| Compound | Space group | Theory | Result |
|---|---|---|---|
| Ga6SnTe10 | C2 | ML-r²SCAN+rVV10 | mh* 1.03 mₑ |
| RbFe2VO6 | No. 15 | ML-r2SCAN | mh* 7.3 mₑ |
| Tl2PbZrS4 | C2/c | ML-r²SCAN+rVV10 | mh* 0.38 mₑ |
| ZnSeO3 | No. 61 | ML-r2SCAN | mh* 3.8 mₑ |
| Sr2Zn(BO3)2 | No. 166 | ML-r2SCAN | mh* 1.40 mₑ |
| Hg3V2O6 | No. 2 | ML-HSE06 with spin-orbit coupling where it matters, averaged at 300 K, over all directions | average hole effective mass (HSE06) 0.57 mₑ |
| Ba3MgSb2F18 | No. 12 | ML-r2SCAN | mh* 14.1 mₑ |
| KTlBeBr4 | No. 11 | ML-r²SCAN+rVV10 | mh* 1.44 mₑ |
| Na4GaRh3Se8 | No. 81 | ML-r2SCAN | mh* 2.05 mₑ |
| C16H23N3O5 | No. 1 | ML-r²SCAN+rVV10 | mh* 11.4 mₑ |
| Lu21Al3In8O48 | No. 2 | ML-r2SCAN | mh* 5.8 mₑ |
| La6Zn4O13 | No. 1 | ML-r²SCAN+U | mh* 1.59 mₑ |
| Rb6BaCl8 | No. 225 | ML-r²SCAN+rVV10 | mh* 8.5 mₑ |
| CsK2CdCl5 | No. 2 | ML-r²SCAN+rVV10 | mh* 6.1 mₑ |
| Cu3Al2(SeO3)6 | No. 14 | ML-r2SCAN | mh* 21.6 mₑ |
| In3ZrF7 | No. 8 | ML-r2SCAN | mh* 1.52 mₑ |
| Sr3InN3 | P63/m | ML-r2SCAN | mh* 1.77 mₑ |
| C11H11BrS3Si | P-1 | ML-r²SCAN+rVV10 | mh* 7.2 mₑ |
| BaLiMn4PO10 | No. 2 | ML-r2SCAN | mh* 7.0 mₑ |
| Ca6GaCl3O3F4 | No. 198 | ML-r2SCAN | mh* 13.6 mₑ |
| Ba2Ca3O5 | No. 158 | ML-r2SCAN | mh* 2.34 mₑ |
| Mg2WO5 | No. 62 | ML-r2SCAN | mh* 3.05 mₑ |
| Nd(OH)3 | No. 176 | ML-r2SCAN | mh* 1.23 mₑ |
| Ca5SnSi2O8I4 | No. 1 | ML-r2SCAN | mh* 4.1 mₑ |
| Cs4AuHgAs2 | C2/m | ML-r²SCAN+rVV10 | mh* 1.45 mₑ |
| Na2CaPbO4 | P2/m | ML-r2SCAN | mh* 2.99 mₑ |
| Na2TlLaBr6 | No. 146 | ML-r²SCAN+rVV10 | mh* 3.3 mₑ |
| SiV3O9 | No. 9 | ML-r²SCAN+U | mh* 6.4 mₑ |
| LiCd2GaSe4 | No. 8 | ML-r²SCAN+rVV10 | mh* 0.74 mₑ |
| CaTiO3 | No. 167 | ML-r2SCAN | mh* 2.06 mₑ |
| Gd6Sb2Mo3W9O48 | No. 198 | ML-r2SCAN | mh* 43 mₑ |
| Sr6YNi(SbO3)6 | No. 2 | ML-r²SCAN+U | mh* 2.23 mₑ |